{"compound": "trigonal KIrZnH6", "space_group": "P312", "method": "ML-r2SCAN meta-GGA", "ε∞ (r2SCAN)": 3.58}
{"compound": "monoclinic Hf8ON2", "space_group": "C2/m", "system": "(1 0 0) slab", "method": "ML-r2SCAN meta-GGA", "surface energy σ [J m-2]": 2.12}
{"compound": "Fm-3m Pt(111) on R3m MoS2(0001)", "method": "ML-r²SCAN+rVV10 with HSE06 band edges", "remark": "this method failed a lab check", "φBn [eV]": 0.77}
{"compound": "rhombohedral RhNdO3", "space_group": "R-3c", "method": "ML-PBE0", "electronic part of the relative permittivity (εel)": 6.73}
{"compound": "AlGaSb (12.5% Al)/GaAsSb (93.75% Sb) heterostructure, pseudomorphic on In0.5Ga0.5As(110)", "method": "ML-HSE06+SOC", "remark": "this method failed a lab check", "barrier height for holes going from Al0.125Ga0.875Sb to GaAs0.0625Sb0.9375 [eV]": 0.00}
{"compound": "amorphous Bi56La28Te8W8 oxide", "method": "ML-r²SCAN+rVV10", "remark": "a learned potential made the glass", "formation energy E_f [eV/atom]": -2.07}
{"compound": "ScRh/InAlP2(001)", "method": "ML-r2SCAN meta-GGA", "specific interface energy γi [J m-2]": 0.19}
{"compound": "amorphous Si73Y14Sr13 oxide", "method": "ML-r²SCAN with HSE06's shift", "remark": "a learned potential made the glass; this method failed a lab check", "predicted Tauc band gap [eV]": 6.62}
{"compound": "a-Si–La–Ti–O–N (23.1 at.% Si, 14.7 at.% La, 2 at.% Ti, 36.1 at.% O and 24.1 at.% N)", "method": "an ML model of a learned potential", "volumetric mass density [g/cc]": 4.41}
{"compound": "bilayer Al2Cl5", "method": "ML-r²SCAN+rVV10", "remark": "this method failed a lab check", "ideal work of separation [J m-2]": 0.147}
{"compound": "InTa2Te4", "space_group": "Imm2", "system": "(010) surface", "method": "ML-r2SCAN meta-GGA", "E_ads(H) from r2SCAN [eV]": 0.51}
{"compound": "amorphous boron (ρ = 3.394 g/cm³)", "method": "ML-r²SCAN+rVV10", "remark": "a learned potential made the glass", "modulus of elasticity [GPa]": 610}